{"formula": "CuLaPt₄", "sg": "P6̄m2", "xc": "ML-DFT (r2SCAN)", "heat of formation [eV per atom]": -0.79}
{"formula": "Sr3Mg8Al(AsO4)8", "sg": "P-3", "xc": "ML-PBE0", "heat of formation [eV per atom]": -2.17}
{"formula": "Ba₂Pd₅Sn₂", "sg": "P4/mmm", "xc": "ML-DFT (r2SCAN)", "heat of formation [eV per atom]": -0.59}
{"formula": "Au₂Nb₅PtTa₂V₂", "sg": "P3̄m1", "xc": "ML-DFT (r2SCAN)", "heat of formation [eV per atom]": -0.20}
{"formula": "Pt₂TiZn", "sg": "Pmmn", "xc": "ML-DFT (r2SCAN)", "heat of formation [eV per atom]": -0.87}
{"formula": "FrScTe3", "sg": "R-3m", "xc": "ML-r²SCAN+rVV10", "heat of formation [eV per atom]": -1.14}
{"formula": "Hf₂O₃Se", "sg": "P2₁", "xc": "ML-r²SCAN+rVV10", "heat of formation [eV per atom]": -3.27}
{"formula": "Bi₂O₁₂Pd₆Ta", "sg": "P1", "xc": "ML-r²SCAN+rVV10", "heat of formation [eV per atom]": -1.23}